Estimated by a model fitted to DFT

surrogate r²SCAN+rVV10 gives the cubic LaRu<sub>2</sub> (110)/orthorhombic Bi<sub>2</sub>SiO<sub>5</sub> (100) interface (remark: this method failed a lab check: work of separation) a work of separation of 2.71 J m⁻².

surrogate r²SCAN+rVV10 predicts that the cubic YB<sub>12</sub> (111)/cubic YMg (100) interface has a work of separation of 4.32 J m⁻².